Rough figures, taken from calculations and perturbed at random.

The value we adopt for the approximate DFT-r2SCAN metastable transition level above valence band (+2/+1) of the (S_N–Hᵢ) defect complex in boron nitride (BN) (F4̄3m) (remark: S_N–H_i(+2) is lower with its parts further apart) is 1.93 eV.
At the approximate DFT-HSE06 level, the metastable transition level below conduction band (0/-1) for the (Zr_La–Oᵢ) defect complex in A-lanthanum oxide is about 3.6 eV.
With approximate HSE06 (VASP, on a learned potential's structure, coarse mesh), the segregation energy per defect for a Σ = 13 (134) molybdenum grain boundary with O inserted into interstice 1 is about -2.87 eV.
For reference, the approximate DFT-r2SCAN energy relative to the main interface site (in place of Si, in the second atomic layer of Si0.5Ge0.5) for Al in place of Ge or Si at the interface of Si0.5Ge0.5 on Si(111) (1.95×10¹⁴ per cm²) (remark: the alloy is an ordered stand-in) is 0.0 eV.
In the case of S migration by the vacancy mechanism in GeO2 (P42/mnm, rutile, on O's site, paired with a vacancy of O, charge +2), the migration barrier (within the (0 0 1) plane) from approximate DFT-r2SCAN is 2.29 eV.
For P-4m2 HgCdTe2(112) [zincblende (110)] on Amm2 La4O4Se3(110), the valence offset (film less substrate) at the approximate r²SCAN+rVV10 with HSE06 band edges level of theory is about 0.60 eV.
What does approximate r²SCAN (Ansatz, on a learned potential's structure, mesh ang: 24) give for the segregation energy per defect of a Σ3 (112) twin boundary in copper with sulfur replacing the host atom at the spacious site? about 0.2 eV.
Within the approximate DFT-HSE06 approximation, the transition level above valence band (0/-2) for Mg on Ti's site in rutile TiO2 (P42/mnm) (remark: sensitive to the host's soft mode) takes the value 0.9 eV.
The electron barrier from the lower sheet into the upper that approximate r²SCAN+rVV10 with HSE06 band edges assigns to a PtS₂/ZrNBr heterobilayer is 0.2 eV.
The predicted binding energy (positive if they attract) (F_O(+1) + v_In(+1) → F_O–v_In(+2)) for the (F_O–V_In) defect complex in bixbyite indium oxide (remark: the host may rearrange around F_O–v_In(+2); the host may rearrange around v_In(+1)), using approximate PBE0, is about 0.55 eV.
Based on approximate r²SCAN with HSE06 band edges, the electron barrier for Nb5Si3 on GaAs(001) (remark: this method failed its lab check) is estimated at about -0.05 eV.
Using approximate DFT-r2SCAN, we find that the upper bound on the migration barrier (in all three dimensions) for diffusion of the Cu_Ti-V_Ti complex in hcp titanium is about 0.51 eV.
